KFeBr₄ (potassium iron bromide) (P2₁/m, no. 11) / ML-DFT-HSE06 / predicted bandgap 3.05 eV
Tb3NbO7 (C2221), Nb vacancy / ML-DD-RSH-CAM (remark: further charges may be stable; 4f levels left out) / transition level ε(+/0) measured from the VBM 1.60 eV
Ag₂CdSnS₄ (silver cadmium tin sulfide) (R3̄, no. 148) / ML-r²SCAN+rVV10 (remark: without LO-TO splitting) / highest phonon wavenumber at q = 0 (without LO–TO splitting) 345 1/cm
glassy B₀.₉₆Zr₀.₀₄O₀.₈₉₁N₀.₄₁₉ / ML-DFT-r2SCAN (remark: a learned potential made the glass) / zero-frequency dielectric constant 4.62
HfLiH (hafnium lithium hydride) (P4/nmm, no. 129), (0 0 1) surface / ML-DFT-r2SCAN / work function 2.87 eV
intermetallic Ca₄RhCu₃ (Pmm2, no. 25), neutral vacant Ca site (Vac_Ca), Ca-rich / ML-DFT-r2SCAN / defect formation energy 1.99 eV
KTaₓSb₁₋ₓO₃ (x = 0.5)/silver antimonate heterostructure grown on BaTiO₃(001) / an ML model of a dielectric-dependent hybrid+SOC (remark: this method failed a lab check) / valence band discontinuity ΔEv (positive if higher in KTa₀.₅Sb₀.₅O₃) -1.10 eV
La6RuAu2 (P-62m) / ML-DFT-r2SCAN / bare plasma frequency ωpl 2.20 eV